Estimates from a network trained on simulations for possibly hypothetical materials:

ML-r2SCAN and r2SCAN+rVV10 predicts that Ba3In2P4 (Pnnm, orthorhombic) has an electronic permittivity of 8.7.
ML-r2SCAN gives Li3AsO4 (Pnma) an electronic permittivity of 2.62.
ML-r2SCAN predicts that Sr3SnSeS3 (R3m, rhombohedral) has an electronic permittivity by r2SCAN of 6.60.
ML-HSE06 predicts that Sr12Fe14O33 (I-4, tetragonal) has an electronic permittivity of 3.92.
ML-r2SCAN+U and HSE06 predicts that MnV4O9 (P4/n, tetragonal) has an electronic permittivity of 5.08.
ML-r2SCAN+U and HSE06 gives MgCuHf2O6 (C2/c, monoclinic) an electronic permittivity of 3.88.
ML-r2SCAN and HSE06 gives ordered AuGaSe1.5S0.5 (C2, monoclinic) an electronic permittivity of 7.14.
ML-r2SCAN and r2SCAN+rVV10 predicts that AuGaTeSe (Cc, monoclinic) has an electronic permittivity of 9.2.
ML-r2SCAN predicts that BaHfN2 (Pnma, orthorhombic) has an electronic permittivity by r2SCAN of 6.69.
ML-r2SCAN and r2SCAN+rVV10 predicts that Si2Te3Se (Cm) has an electronic permittivity of 6.33.
ML-r2SCAN gives Rb3AuV2O8 (P-3m1) an electronic permittivity by r2SCAN of 3.50.
ML-r2SCAN predicts that BaMoPoO6 (P-31c) has an electronic permittivity by r2SCAN of 5.03.
ML-r2SCAN predicts that gamma-Bi2MoO6 has an electronic permittivity of 5.75.
ML-HSE06 predicts that Rb2LiInCl6 (R-3m) has an electronic permittivity of 2.76.
ML-HSE06, on the structure from r2SCAN+U predicts that KSiON (P212121) has an electronic permittivity in HSE06 of 2.93.
ML-r2SCAN gives ordered Hg0.625Zn0.375S (I-4m2, tetragonal) an electronic permittivity by r2SCAN of 7.77.
ML-HSE06 gives Be4OS3 (P-43m, cubic) an electronic permittivity of 4.46.
ML-HSE06 gives Ca3In4O9 (P2, monoclinic) an electronic permittivity of 3.80.
ML-r2SCAN predicts that ordered K0.5Rb0.5Ba0.5Sr0.5Bi (P4mm, tetragonal) has an electronic permittivity by r2SCAN of 6.66.
ML-r2SCAN gives SrCd3Se4 (P-43m, cubic) an electronic permittivity by r2SCAN of 5.54.
ML-HSE06 predicts that NaLa2(CO3)3Br (P-6m2, hexagonal) has an electronic permittivity of 3.06.
ML-r2SCAN+U and HSE06 gives NaCo(SO4)H (P-1) an electronic permittivity of 2.68.
ML-HSE06, on the structure from r2SCAN+U predicts that BaLaFeMoO6 (Pc) has an electronic permittivity of 6.35.
ML-r2SCAN gives La2InBiOF10 (Imm2, orthorhombic) an electronic permittivity of 2.82.